Estimates for ideal, clean interfaces

At the ML-r²SCAN+rVV10 level, a film of fcc Pb (111) on tetragonal CuAu (001) shows an interfacial work of separation of 2.2 J m⁻².